Estimated by a model fitted to DFT

[ML-predicted r2SCAN+rVV10] Ni3Sn4 (001)/ThOS (001) interface (remark: this method failed a lab check: work of separation): interfacial work of separation = 0.9 J/m²
[ML-predicted r2SCAN+rVV10] ZrB2 (0001)/WSi2 (001) interface: interfacial work of separation = 4.7 J/m²
[ML-predicted r2SCAN+rVV10] MgCN2 (01-12)/BaHCl (001) interface: interfacial work of separation = 0.3 J/m²
[ML-predicted r2SCAN+rVV10] Hf (10-11)/FePt (001) interface: interfacial work of separation = 5.1 J/m²
[ML-predicted r2SCAN+rVV10] P63/m Nb3S4(11-20) on Pnnm CaBr2(010) (remark: this method failed a lab check: work of separation): interfacial work of separation = 0.6 J/m²
[ML-predicted r2SCAN+rVV10] Hf2S (10-10)/cubic ZnS (111)A interface (remark: this method failed a lab check: work of separation): interfacial work of separation = 1.6 J/m²
[ML-predicted r2SCAN+rVV10] Yb (100)/BaNb4O6 (001) interface: interfacial work of separation = 1.9 J/m²
[ML-predicted r2SCAN+rVV10] TiGe2 (010)/KCl (100) interface (remark: this method failed a lab check: work of separation): interfacial work of separation = 0.3 J/m²